Estimates, from a fitted model

Columns: ML-estimated bulk modulus [GPa]; ML-estimated volume per atom [Å^3]
Ba0.85Ir4As11.95P0.05 = 137 19.0
MoW3O4F10 = 40.3 13.7
copper silicide (Cu2Si2) = 119 14.0
NaCu3(RhO3)2 = 133 11.0
barium tungsten nitride (Ba3W2N6) = 83 17.9
La2S4O11 = 37.3 14.9
gallium boride (Ga5B6) = 131 11.2
lanthanum palladium oxide (La2Pd2O7) = 157 13.0
manganese chromium antimonide (Mn0.8924Cr0.0776Sb2) = 58 23
magnesium mercury sulfide (Mg0.98Hg0.02S) = 77 17.7
potassium scandium fluoride (K3ScF6) = 35.7 17.2
intermetallic HfCd = 95 21
HLa(CN2)2 = 79 12.2
magnesium indium selenide (Mg2InSe4) = 40.6 26
niobium silicide (Nb2Si) = 193 16.3
MnH12C6N2O14 = 21.0 10.1
barium lanthanum iron oxide (Ba0.84La0.16FeO2.833) = 133 13.1
Ti2AlC0.3N0.7 = 166 13.2
strontium germanide (Sr4Ge24) = 59 22
Al2CuP2O10 = 55 12.7
cesium indium oxide (CsInO2) = 64 19.8
iron sulfide (Fe2S3) = 62 15.9
yttrium manganese oxide (Y2Mn4O9) (Pbam, #55) = 150 11.2
Co2I3InNiO13 = 56 13.7
zinc palladium ruthenium fluoride (ZnPd0.4Ru0.6F6) = 31.4 12.9
intermetallic Pd0.94Zn0.06 = 186 14.8
Ba0.92Ni4Sb4.49Sn7.51 (Im-3, #204) = 83 23
RhTa2 = 235 16.5
Pr2PdO4 = 140 14.4
CaFeAsCl = 52 20
Ca0.147Mg0.343Ti0.027Fe0.483O = 136 10.8
scandium gallium oxide (ScGaO3) = 197 11.0